According to ML-r2SCAN+rVV10 with HSE06 band edges, a sulfur interstitial in ScAsS3 (P2_1/m) (remark: further charges may be stable) has a transition level ε(1+/0) measured from the VBM of 0.31 eV.
At the ML-r2SCAN+rVV10 with HSE06 band edges level, trigonal Ba3MgNb2O9(01-11) with a monoclinic Al2O3(100) overlayer, coincidence cell 3 shows a valence band lineup (Al2O3 measured from Ba3MgNb2O9) of 0.20 eV.